Here, UZn2GeO4 has an ML-estimated volume per atom of 13.76 Å³.